Estimates, from a fitted model

Columns: ML-estimated average atomic volume [Å³]; ML-estimated bulk modulus B [GPa]; ML-estimated thermal conductivity [W/(m K)]
Co5LaTi is 14.51, 120, 11
CoFH4NaO6Se is 10.39, 43, 1.3
Al4Mg4Na2S11 is 20.9, 43, 1.9
CdCrO3 is 11.12, 180, 3.3
As2BaNiOs is 20.5, 72, 10
B2Pt3Yb is 13.66, 210, 20
Cl2H4O3W is 13.06, 20, 2.5
Ag2Ga2Se5Tl2 (P-1) is 25.7, 30, 0.36
Te6S11Cl2 is 26.5, 19, 1.0
C5GaN6OTl2 is 18.80, 17, 1.5
H6N2O10PbRe2Sr is 12.32, 33, 1.3
Br6O18TiTl2 is 15.58, 25, 1.1
PH6NSb2 is 14.52, 12, 1.9
CeGe2MgYb is 23.6, 66, 1.9
AsHgPt is 19.65, 120, 10
LiSiRh is 13.91, 110, 19